compound, functional, remark, work of separation [J/m2]
bilayer CrOBr, ML-r2SCAN+rVV10, this method failed a lab check, 0.251